Rough figures, taken from calculations and perturbed at random

{"compound": "diamond-cubic Ge", "space_group": "Fd-3m", "system": "In on Ge's site next to Si on Ge's site", "method": "approximate HSE06", "pairing energy (isolated defects minus complex) for Fermi level in the middle of the gap [eV]": 0.23}
{"compound": "Ga2O3", "space_group": "C2/m", "system": "F_i diffusion, β-phase, 1+ charge state", "method": "approximate r2SCAN", "remark": "The lowest form's or the saddle's largest moves, in the smaller cell and then in HSE06, add up to over 0.8 Å, so HSE06's value is less sure; At the highest saddle the closed shell isn't the lowest electronic state", "migration barrier along [0 1 0] [eV]": 1.04}